Task: estimate the ML-r2SCAN result for the HfO2–MnTa interface (remark: a learned potential made the glass).
Answer: unrelaxed W_sep 3.28 J m-2